## amorphous (SiO2)0.674(B2O3)0.143(TiO2)0.183
ML-r²SCAN with HSE06's shift results
remark: a learned potential made the glass; this method failed a lab check
refractive index at 633 nm: 1.567